Estimates for ideal, clean interfaces

Calculations on ScRh3 (100) grown on Cs (110) with ML-r2SCAN+rVV10 yield a work of separation W_sep of 1.3 J m⁻².